{"compound": "TaNi2Ga on 6H-SiC(0001)", "method": "ML-r2SCAN with HSE06 band edges", "remark": "this method failed a lab check", "electron injection barrier [eV]": 0.7}
{"compound": "Zn₃Cu₂RhAu", "space_group": "#2", "method": "ML-r2SCAN+rVV10", "predicted band gap [eV]": 0.0}
{"compound": "C14H15FO3S", "space_group": "P-1", "method": "ML-r2SCAN+rVV10", "hole eff. mass [m_e]": 12}
{"compound": "CsSeO₂Cl", "space_group": "#11", "method": "ML-r2SCAN", "hole eff. mass [m_e]": 1.2}
{"compound": "Sr₃Cu₄HgSe₈", "space_group": "#122", "method": "ML-r2SCAN+rVV10", "predicted band gap [eV]": 0.0}
{"compound": "Sc2SnSe4", "space_group": "Fd-3m", "system": "(331) surface", "method": "ML-r2SCAN+rVV10", "ionization potential [eV]": 4.9}
{"compound": "SrLaScO₄", "space_group": "#36", "system": "(311) surface plane, from the bulk band edges", "method": "ML-HSE06", "ionization potential [eV]": 5.5}
{"compound": "Bi₂O₃-Ga₂O₃ glass (molar ratio 81:19)", "method": "ML-r2SCAN+rVV10", "remark": "a learned potential made the glass", "density (d) [g/cc]": 7.9}
{"compound": "Y₃ScGe₂Te₂", "space_group": "#166", "system": "(10-17) surface plane", "method": "ML-r2SCAN", "electron work function [eV]": 4.1}
{"compound": "CdMgS₂", "space_group": "#26", "system": "Cd–Mg exchange defect, charge: 0", "method": "ML-r2SCAN", "ΔE for site exchange of a nearby atom pair [eV]": 0.0}
{"compound": "a-C₀.₈Sc₀.₂O₁.₁₆N₀.₅ in contact with 4H-SiC", "method": "ML-r2SCAN with hybrid band edges", "remark": "a learned potential made the glass; this method failed a lab check", "conduction band offset ΔEc (positive if lower in 4H-SiC) [eV]": 1.6}
{"compound": "VTe₂/monolayer BiOBr contact", "method": "ML-r2SCAN+rVV10 with HSE06 band edges", "remark": "this method failed a lab check", "electron injection barrier [eV]": 0.0}
{"compound": "Pb₃TeSe₈", "space_group": "#166", "method": "ML-r2SCAN+rVV10", "bulk modulus B [GPa]": 31}
{"compound": "K2ReI4Br2", "space_group": "C2/m", "method": "ML-r2SCAN+rVV10", "hole eff. mass [m_e]": 1.2}
{"compound": "Zn₂GeN₂", "space_group": "#7", "system": "(011) surface plane", "method": "ML-r2SCAN", "electron work function [eV]": 4.5}
{"compound": "NaInSe2", "space_group": "R-3m", "system": "(10-14) surface", "method": "ML-r2SCAN", "ionization potential [eV]": 5.5}
{"compound": "C₂₀H₂₀F₄CuAs₁₄", "space_group": "#2", "method": "ML-r2SCAN+rVV10", "electron band mass [m_e]": 8}
{"compound": "YInTc₆Mo₆Se₁₆", "space_group": "#1", "method": "ML-HSE06", "predicted band gap [eV]": 1.1}
{"compound": "CdMnY₄S₈", "space_group": "#216", "method": "ML-r2SCAN", "electron band mass [m_e]": 0.4}
{"compound": "Sb₅Se₈", "space_group": "#216", "method": "ML-r2SCAN+rVV10", "ħω_p [eV]": 1.3}
{"compound": "ScSnH₈C₁₆O₉", "space_group": "#76", "method": "ML-HSE06", "predicted band gap [eV]": 3.1}
{"compound": "monolayer InSe on 1T-TaSe2", "method": "ML-r2SCAN+rVV10 with HSE06 band edges", "remark": "this method failed a lab check", "electron injection barrier [eV]": 0.8}
{"compound": "a-Nb₀.₇Tb₀.₃O₂.₂ in contact with GaP", "method": "ML-r2SCAN with hybrid band edges", "remark": "a learned potential made the glass; this method failed a lab check; 4f levels left out", "conduction band offset ΔEc (positive if lower in GaP) [eV]": 0.4}
{"compound": "Tl₂F₃", "space_group": "#12", "method": "ML-r2SCAN+U and PBEsol+U", "static relative permittivity": 21}
{"compound": "MgMnPF", "space_group": "#129", "method": "ML-r2SCAN+rVV10", "shear modulus G [GPa]": 38}
{"compound": "Co(0001) on SrSnO3(001) (orthorhombic perovskite structure)", "method": "ML-r2SCAN+rVV10", "remark": "this method failed a lab check", "interface separation energy [J m-2]": 2.0}
{"compound": "K₄Ge(Zr₂S₆)₂", "space_group": "#15", "method": "ML-r2SCAN+rVV10", "predicted band gap [eV]": 1.5}
{"compound": "FrRb₂ICl₅", "space_group": "#2", "method": "ML-r2SCAN+rVV10", "electron band mass [m_e]": 5}
{"compound": "Zr2Ga2Al", "space_group": "P4/mbm", "method": "ML-r2SCAN", "bulk modulus B [GPa]": 121}
{"compound": "TiN(001) on MoB2(10−14) (rhombohedral MoB2 structure)", "method": "ML-r2SCAN+rVV10", "remark": "this method failed a lab check", "interface separation energy [J m-2]": 2.1}
{"compound": "Ta₅Mn", "space_group": "#123", "system": "(110) surface plane", "method": "ML-r2SCAN", "electron work function [eV]": 4.7}
{"compound": "C6H8KN5O2", "space_group": "C2/c", "method": "ML-r2SCAN+rVV10", "electron band mass [m_e]": 7}